These calculated values have been blurred a little, so none is exact

| crystal | system | method | remark | result |
|---|---|---|---|---|
| bixbyite Y2O3 | complex of Zr at an Y site and a missing Y atom | approximate HSE06 | the host may rearrange around Zr_Y–v_Y(+1) | ε(+1/-2) referenced to the valence band edge 1.83 eV |
| fluorite CaF2 | oxygen on the fluorine site next to oxygen in place of one fluorine atom | approximate HSE06 | - | transition level above valence band (+1/0) 4.04 eV |
| wurtzite AlN | Mn_Al substitution | approximate HSE06 | - | +1/0 ionization level above the VBM 1.82 eV |
| 4H-SiC | complex of substitutional oxygen on the carbon sublattice and interstitial fluorine | approximate HSE06 | - | position of the +1/0 level above the VBM 2.76 eV |